Calculated results with some random noise added

silicon carbide (SiC) (P6₃mc), Si-vacancy-assisted migration of Si-site S, 4H, 1+ charge state, unpaired electrons: 1 by approximate HSE06 hybrid DFT => migration energy for two-dimensional diffusion in the (0 0 1) plane 6.05 eV
IGZO (InGaZnO₄) (P2/m), Si–Sn defect pair (Si_Ga–Sn_Ga), ordered alloy structure by approximate HSE06 hybrid DFT => E_bind (Si_Ga (q = +1) + Sn_Ga (q = +1) ⇌ (Si_Ga-Sn_Ga) (q = +2), isolated defects minus complex) -0.28 eV
ordered Hf₀.₅Zr₀.₅O₂ (Pc), F–N defect pair (F_O–N_O), ordered alloy structure by approximate HSE06 hybrid DFT (remark: the host may rearrange around F_O–N_O(+6); F_O–N_O(+6) may not be converged; the host may rearrange around N_O(+7); N_O(+7) may not be converged) => E_bind (Fermi level at the host's own trapped hole's level, isolated defects minus complex) -0.73 eV
h-BN (P63/mmc), Si on B's site next to a vacancy of B by approximate HSE06 hybrid DFT => ε(0/-) − Ev 2.79 eV